# Estimates from a network trained on simulations for possibly hypothetical materials

We ran ML-r2SCAN meta-GGA on orthorhombic TiC8 (#69) and found that its formation enthalpy is 0.06 eV/atom.
We ran ML-r2SCAN meta-GGA on a-SiO2/a-HfO2 (oxide layer: 75% Zr + 25% Dy) (remark: a learned potential made the glass; this method failed a lab check; the HfO2 is largely crystalline) and found that its threshold voltage shift is -0.156 V.
When the (110) surface of SiSn3Ge2S12 (C2/c) is calculated with ML-r2SCAN meta-GGA, the ionization energy is 6.16 eV.
When Ca2YInO6 (C2/m) is calculated with ML-HSE06 hybrid DFT, the estimated band gap is 4.24 eV.